{"formula": "TiAg3LiSe4", "sg": "P-43m", "xc": "ML-r2SCAN+rVV10", "hole mass [mₑ]": 0.76}
{"formula": "GaIn26P27", "sg": "F-43m", "xc": "ML-r2SCAN+rVV10", "hole mass [mₑ]": 0.55}
{"formula": "Hf2Sr2BaO7", "sg": "I4/mmm", "xc": "ML-r2SCAN meta-GGA", "hole mass [mₑ]": 2.30}
{"formula": "HfZr3Cu8O12", "sg": "P1", "xc": "ML-r2SCAN meta-GGA", "hole mass [mₑ]": 6.0}
{"formula": "Al26GaP27", "sg": "F-43m", "xc": "ML-r2SCAN meta-GGA", "hole mass [mₑ]": 0.69}
{"formula": "YLi3As8", "sg": "P-31m", "xc": "ML-r2SCAN meta-GGA", "hole mass [mₑ]": 0.50}
{"formula": "Rb3Pu2PbO9", "sg": "Pban", "xc": "ML-r2SCAN meta-GGA", "hole mass [mₑ]": 2.96}
{"formula": "Mn3Cs2Cl8", "sg": "R-3m", "xc": "ML-r2SCAN+U", "hole mass [mₑ]": 9.9}
{"formula": "SnCdLa2As2O10", "sg": "P1", "xc": "ML-r2SCAN+rVV10", "hole mass [mₑ]": 4.1}
{"formula": "C13H10BrNO", "sg": "P-1", "xc": "ML-r2SCAN meta-GGA", "hole mass [mₑ]": 7.8}
{"formula": "CdSiS3", "sg": "R-3", "xc": "ML-r2SCAN meta-GGA", "hole mass [mₑ]": 1.10}
{"formula": "La8Hf8TaAs7O48", "sg": "P-1", "xc": "ML-r2SCAN+rVV10", "hole mass [mₑ]": 8.2}
{"formula": "Ag8FeO6", "sg": "P-1", "xc": "ML-r2SCAN+U", "hole mass [mₑ]": 2.68}
{"formula": "Hg6TlSe4Br5", "sg": "I4/m", "xc": "ML-r2SCAN+rVV10", "hole mass [mₑ]": 1.80}
{"formula": "Li2TiGeO5", "sg": "P4/nmm", "xc": "ML-r2SCAN+rVV10, averaged at 300 K", "average hole effective mass [mₑ]": 1.82}
{"formula": "ZrCa2O2S2", "sg": "C2/m", "xc": "ML-r2SCAN meta-GGA", "hole mass [mₑ]": 1.01}
{"formula": "K7Ta2H5Ir2O17", "sg": "P2_1", "xc": "ML-r2SCAN meta-GGA", "hole mass [mₑ]": 23.9}
{"formula": "AuClO4", "sg": "Cmc2_1", "xc": "ML-r2SCAN meta-GGA", "hole mass [mₑ]": 3.6}
{"formula": "Bi3YCr2O12", "sg": "C2/c", "xc": "ML-r2SCAN+U", "hole mass [mₑ]": 3.12}
{"formula": "SnIn2MgN4", "sg": "Pc", "xc": "ML-r2SCAN, averaged at 300 K, over all directions", "average hole effective mass [mₑ]": 1.42}
{"formula": "Ho2Ba2O5", "sg": "P4/mmm", "xc": "ML-r2SCAN meta-GGA", "hole mass [mₑ]": 1.38}
{"formula": "PbTa2O6", "sg": "Pm", "xc": "ML-r2SCAN meta-GGA", "hole mass [mₑ]": 1.83}
{"formula": "NbFeSb", "sg": "F-43m", "xc": "ML-r2SCAN meta-GGA", "hole mass [mₑ]": 0.98}
{"formula": "Pt2HgBaS4", "sg": "I-42m", "xc": "ML-r2SCAN+rVV10", "hole mass [mₑ]": 1.05}
{"formula": "MnCo2O6", "sg": "R3", "xc": "ML-r2SCAN+U", "hole mass [mₑ]": 5.3}
{"formula": "calcium dihydride (CaH2)", "sg": "Pnma", "xc": "ML-r2SCAN meta-GGA", "hole mass [mₑ]": 1.26}
{"formula": "RbAgSrCl4", "sg": "P21/m", "xc": "ML-r2SCAN+rVV10", "hole mass [mₑ]": 2.25}
{"formula": "NbTiCaTlO6", "sg": "R3", "xc": "ML-r2SCAN meta-GGA", "hole mass [mₑ]": 1.19}
{"formula": "Mo5Ga2O13", "sg": "P3m1", "xc": "ML-r2SCAN meta-GGA", "hole mass [mₑ]": 7.5}
{"formula": "PtTl3Rb3O8", "sg": "Cmmm", "xc": "ML-r2SCAN meta-GGA", "hole mass [mₑ]": 2.22}
{"formula": "AlS4P5", "sg": "R3m", "xc": "ML-r2SCAN+rVV10", "hole mass [mₑ]": 1.28}
{"formula": "LiGe2As3O12", "sg": "R-3c", "xc": "ML-r2SCAN+rVV10", "hole mass [mₑ]": 2.53}